At the ML-r2SCAN level, orthorhombic Rh6MnSc5 (No. 71) shows a predicted band gap of 0.00 eV.

At the ML-r2SCAN level, tetragonal HfScGeN (No. 123) shows a bulk modulus of 149 GPa.

According to ML-r2SCAN, KAlO(SeO4) (P-1) has a predicted band gap of 3.59 eV.

According to ML-r²SCAN+rVV10, amorphous Hf39Si26Al24Lu11 oxide (remark: a learned potential made the glass) has a density of 6.22 g/cm³.

At the ML-r2SCAN level, the (001) face of monoclinic AuCdZn3Mg6 (No. 10) shows a surface energy of 0.74 J/m2.

According to ML-HSE06, a Ta vacancy defect (VTa) in monoclinic Ta2ZrO7 (No. 8) (remark: further charges may be stable) has a transition level above valence band (0/-1) of 1.55 eV.

At the ML-r²SCAN+rVV10 level, tetragonal SrKSb (No. 129) (for T = 300 K) shows an isotopically pure lattice thermal conductivity of 1.32 W/(m K).

According to ML-r²SCAN+rVV10, a-Hf0.47Mg0.38Nb0.15O1.695 (remark: a learned potential made the glass) has a formation energy of -3.35 eV/atom.